Machine-learning estimates, not calculations

ML-estimated HSE06 gives the phosphorus–aluminum complex (P_Ga–Al_Ga) in beta-Ga₂O₃ (C2/m) (remark: shallow levels aren't counted) a transition level above valence band (+2/0) of 3.69 eV.